# A fitted model's guesses for real and hypothetical materials (not first-principles results)

We ran ML-r²SCAN+rVV10 with HSE06 band edges on kesterite-type Cu2ZnGeTe4 (001) contacted by cubic Ca (110) (remark: this method failed a lab check) and found that its Ec − EF at the interface is -0.1 eV.
We ran ML-r²SCAN+rVV10 with HSE06 band edges on half-Heusler YPtSb (110) contacted by face-centered cubic Au (111) (remark: this method failed a lab check) and found that its Ec − EF at the interface is 0.7 eV.
When orthorhombic BaBr2 (100) contacted by monoclinic Ni3Sn4 (001) is calculated with ML-r²SCAN+rVV10 with HSE06 band edges (remark: this method failed a lab check), the Ec − EF at the interface is 2.1 eV.
We ran ML-r²SCAN+rVV10 with HSE06 band edges on tetragonal BaSrTi2O6 (110) [perovskite (100)] contacted by orthorhombic Zr3AlN (001) (remark: this method failed a lab check) and found that its Ec − EF at the interface is 0.1 eV.
We ran ML-r²SCAN+rVV10 with HSE06 band edges on hexagonal CdSe (10-10) contacted by hexagonal TaSi2 (10-10) (remark: this method failed a lab check) and found that its Ec − EF at the interface is 0.0 eV.
When tetragonal Ba2SnO4 (001) contacted by face-centered cubic Pd (110) is calculated with ML-r²SCAN+rVV10 with HSE06 band edges (remark: this method failed a lab check), the Ec − EF at the interface is 1.8 eV.
When orthorhombic OsAs2 (010) contacted by face-centered cubic Pt (111) is calculated with ML-r²SCAN+rVV10 with HSE06 band edges (remark: this method failed a lab check), the Ec − EF at the interface is 0.2 eV.
We ran ML-r²SCAN+rVV10 with HSE06 band edges on rhombohedral InF3 (10-14) contacted by tetragonal MoO2 (001), coincidence cell 2 (remark: this method failed a lab check) and found that its Ec − EF at the interface is 1.0 eV.
When I4/mcm Ta2B(101) on R-3c LaAlO3(11-20) is calculated with ML-r²SCAN+rVV10 with HSE06 band edges (remark: this method failed a lab check), the Ec − EF at the interface is 1.1 eV.
We ran ML-r²SCAN+rVV10 with HSE06 band edges on orthorhombic BaI2 (100) contacted by cubic Mo3Ga (100) (remark: this method failed a lab check) and found that its Ec − EF at the interface is 1.3 eV.
When cubic BP (100) contacted by CsCl-type VTc (110) is calculated with ML-r²SCAN+rVV10 with HSE06 band edges (remark: this method failed a lab check), the Ec − EF at the interface is 1.1 eV.
When orthorhombic Bi2TeO5 (100) contacted by cubic TiN (100), coincidence cell 2 is calculated with ML-r²SCAN+rVV10 with HSE06 band edges (remark: this method failed a lab check), the Ec − EF at the interface is 0.0 eV.
When cubic PbSe (100) contacted by hexagonal Ti2AlC (0001) is calculated with ML-r²SCAN+rVV10 with HSE06 band edges (remark: this method failed a lab check), the Ec − EF at the interface is 0.0 eV.
When zircon-type ZrSiO4 (100) contacted by α-Tl (0001) is calculated with ML-r²SCAN+rVV10 with HSE06 band edges (remark: this method failed a lab check), the Ec − EF at the interface is 1.6 eV.
When orthorhombic perovskite KNbO3 (010) contacted by hexagonal C (0001) is calculated with ML-r²SCAN+rVV10 with HSE06 band edges (remark: this method failed a lab check), the Ec − EF at the interface is 0.3 eV.
When Fm-3m HfN(100) on F-43m BeS(100), fit 2 is calculated with ML-r²SCAN+rVV10 with HSE06 band edges (remark: this method failed a lab check), the Ec − EF at the interface is 1.0 eV.
We ran ML-r²SCAN+rVV10 with HSE06 band edges on Fm-3m TaC(100) on P42/mnm SnO2(110) (remark: this method failed a lab check) and found that its Ec − EF at the interface is -0.4 eV.
When rhombohedral Ga2O3 (0001) contacted by TiSi2 (010) (Fddd) is calculated with ML-r²SCAN+rVV10 with HSE06 band edges (remark: this method failed a lab check), the Ec − EF at the interface is 0.7 eV.
We ran ML-r²SCAN+rVV10 with HSE06 band edges on cubic SrF2 (111) contacted by α-Al (100), coincidence cell 2 (remark: this method failed a lab check) and found that its Ec − EF at the interface is 2.5 eV.
We ran ML-r²SCAN+rVV10 with HSE06 band edges on cubic SiGe (110) contacted by hexagonal Ru (0001) (remark: this method failed a lab check) and found that its Ec − EF at the interface is 0.6 eV.
We ran ML-r²SCAN+rVV10 with HSE06 band edges on trigonal MgBr2 (0001) contacted by hexagonal Ti (0001) (remark: this method failed a lab check) and found that its Ec − EF at the interface is 0.8 eV.
We ran ML-r²SCAN+rVV10 with HSE06 band edges on cubic RbMnF3 (111) contacted by hexagonal Ta2AlC (0001) (remark: this method failed a lab check) and found that its Ec − EF at the interface is 2.7 eV.
We ran ML-r²SCAN+rVV10 with HSE06 band edges on orthorhombic YF3 (010) contacted by cubic ScAl3 (100) (remark: this method failed a lab check) and found that its Ec − EF at the interface is 2.7 eV.
We ran ML-r²SCAN+rVV10 with HSE06 band edges on Pnma PtGe(001) on I-42d AgAlSe2(110) (remark: this method failed a lab check) and found that its Ec − EF at the interface is 1.0 eV.
When P42/mnm RuO2(101) on R-3 CaSnF6(01-12) is calculated with ML-r²SCAN+rVV10 with HSE06 band edges (remark: this method failed a lab check), the Ec − EF at the interface is 2.3 eV.
We ran ML-r²SCAN+rVV10 with HSE06 band edges on cubic NaF (100) contacted by B2 NdZn (100) (remark: this method failed a lab check; 4f levels left out) and found that its Ec − EF at the interface is 2.1 eV.
We ran ML-r²SCAN+rVV10 with HSE06 band edges on trigonal CaZn2As2 (0001) contacted by tetragonal NbRu (110), coincidence cell 2 (remark: this method failed a lab check) and found that its Ec − EF at the interface is 0.7 eV.
We ran ML-r²SCAN+rVV10 with HSE06 band edges on orthorhombic La4O4Se3 (010) contacted by hexagonal Co (10-10) (remark: this method failed a lab check) and found that its Ec − EF at the interface is 0.7 eV.
We ran ML-r²SCAN+rVV10 with HSE06 band edges on InSe (0001) (P6_3/mmc) contacted by tetragonal CoPt (001) (remark: this method failed a lab check) and found that its Ec − EF at the interface is 0.4 eV.
When tetragonal AlInP2 (100) [zincblende (110)] contacted by monoclinic Pt3Si (11-1) is calculated with ML-r²SCAN+rVV10 with HSE06 band edges (remark: this method failed a lab check), the Ec − EF at the interface is 1.1 eV.
We ran ML-r²SCAN+rVV10 with HSE06 band edges on monoclinic ZrO2 (11-1) contacted by monoclinic TaSb2 (001) (remark: this method failed a lab check) and found that its Ec − EF at the interface is 1.0 eV.
We ran ML-r²SCAN+rVV10 with HSE06 band edges on cubic FeSi (110) contacted by orthorhombic PtSi (011) (remark: this method failed a lab check) and found that its Ec − EF at the interface is 0.8 eV.